Machine-learning estimates for materials that may not exist (not first-principles results)

With ML-r2SCAN+rVV10 shifted to the HSE06 gap, we obtain for Rb2SrBr4 (space group C2/m, No. 12) a birefringence (λ = 589 nm) of 0.016.
Calculations on K6Si3Mo2Se8O13 (space group P42/m) with ML-r2SCAN+rVV10 shifted to the HSE06 gap yield a birefringence (λ = 589 nm) of 0.24.
With ML-r2SCAN shifted to the HSE06 gap, we obtain for La3CuS5 (space group Cm, No. 8) a birefringence (λ = 589 nm) of 0.10.
With ML-r2SCAN+rVV10 shifted to the HSE06 gap, we obtain for Ra10Sn2Te3O9 (space group Pc, No. 7) a birefringence (λ = 589 nm) of 0.12.
Calculations on RbZnIn2P3 (space group P4_2/mmc, No. 131) with ML-r2SCAN shifted to the HSE06 gap yield a birefringence (λ = 589 nm) of 0.25.
With ML-r2SCAN shifted to the HSE06 gap, we obtain for FrSc(SO4)2 (space group P-3m1) a birefringence (λ = 589 nm) of 0.009.
With ML-r2SCAN+rVV10 shifted to the HSE06 gap, we obtain for InSb3S6 (space group R3m, No. 160) a birefringence (λ = 589 nm) of 0.6.
With ML-r2SCAN+rVV10 shifted to the HSE06 gap, we obtain for LiTa2H15C6O8 (space group P2_1, No. 4) a birefringence (λ = 589 nm) of 0.05.
With ML-r2SCAN shifted to the HSE06 gap, we obtain for Li3Sc2NpSe6 (space group C2/m) a birefringence (λ = 589 nm) of 0.6.
With ML-r2SCAN shifted to the HSE06 gap + SOC, we obtain for CsTaWO5F2 (space group P1, No. 1) a birefringence (λ = 589 nm) of 0.16.
Calculations on Na2CaCdAs2 (space group Pmc2_1, No. 26) with ML-r2SCAN+rVV10 shifted to the HSE06 gap yield a birefringence (λ = 589 nm) of 0.21.
Calculations on Sr8YV3O16 (space group P4/m, No. 83) with ML-r2SCAN+U shifted to the HSE06 gap yield a birefringence (λ = 589 nm) of 0.07.
With ML-r2SCAN+rVV10 shifted to the HSE06 gap, we obtain for NiN2O2F4 (space group Pnnm, No. 58) a birefringence (λ = 589 nm) of 0.4.
Calculations on Rb2CdTa2O7 (space group I4/mmm, No. 139) with ML-r2SCAN shifted to the HSE06 gap yield a birefringence (λ = 589 nm) of 0.04.
Calculations on SrGd2Na2O7 (space group I4/mmm, No. 139) with ML-r2SCAN shifted to the HSE06 gap yield a birefringence (λ = 589 nm) of 0.13.
Calculations on LaCu2O4 (space group I4_1/a, No. 88) with ML-r2SCAN shifted to the HSE06 gap yield a birefringence (λ = 589 nm) of 0.9.
With ML-r2SCAN+rVV10 shifted to the HSE06 gap, we obtain for CsCoI3 (space group Pnma, No. 62) a birefringence (λ = 589 nm) of 0.05.
With ML-r2SCAN shifted to the HSE06 gap, we obtain for TlPtF6 (space group R-3, No. 148) a birefringence (λ = 589 nm) of 0.10.
Calculations on SnGePb2S4O4 (space group R3, No. 146) with ML-r2SCAN shifted to the HSE06 gap yield a birefringence (λ = 589 nm) of 0.09.
Calculations on Ra2CoIrO6 (space group P-1, No. 2) with ML-r2SCAN+U shifted to the HSE06 gap yield a birefringence (λ = 589 nm) of 0.7.
Calculations on BiCuP2Se6 (space group P-31c, No. 163) with ML-r2SCAN+rVV10 shifted to the HSE06 gap yield a birefringence (λ = 589 nm) of 0.8.
Calculations on NaRa4Bi2B8O18Br3 (space group P4_2nm, No. 102) with ML-r2SCAN shifted to the HSE06 gap yield a birefringence (λ = 589 nm) of 0.03.
Calculations on AgPbIO2 (space group Cmcm, No. 63) with ML-r2SCAN shifted to the HSE06 gap yield a birefringence (λ = 589 nm) of 0.3.
With ML-r2SCAN shifted to the HSE06 gap, we obtain for Th2N2Te (space group I4/mmm) a birefringence (λ = 589 nm) of 0.3.
With ML-r2SCAN+rVV10 shifted to the HSE06 gap, we obtain for Sr2CaCu2H8 (space group C2, No. 5) a birefringence (λ = 589 nm) of 0.08.
With ML-r2SCAN shifted to the HSE06 gap, we obtain for SrSiP2 (space group C2/c, No. 15) a birefringence (λ = 589 nm) of 0.11.
Calculations on Cs2GeS3 (space group C2/m, No. 12) with ML-r2SCAN+rVV10 shifted to the HSE06 gap yield a birefringence (λ = 589 nm) of 0.13.
Calculations on CaAgScTe3 (space group P2_1/m, No. 11) with ML-r2SCAN+rVV10 shifted to the HSE06 gap yield a birefringence (λ = 589 nm) of 0.3.
With ML-r2SCAN shifted to the HSE06 gap, we obtain for Mg9O2F14 (space group P-3, No. 147) a birefringence (λ = 589 nm) of 0.006.
With ML-r2SCAN shifted to the HSE06 gap, we obtain for Na4SI2 (space group I4/mmm) a birefringence (λ = 589 nm) of 0.007.
Calculations on In2MoO6 (space group P2/c, No. 13) with ML-r2SCAN shifted to the HSE06 gap yield a birefringence (λ = 589 nm) of 0.14.
Calculations on Cu28H36Te2 (space group P-1, No. 2) with ML-r2SCAN+rVV10 shifted to the HSE06 gap yield a birefringence (λ = 589 nm) of 0.3.